{"formula": "Sr4PSe5S", "sg": "P-1", "xc": "ML-HSE06", "high-frequency dielectric constant": 5.14}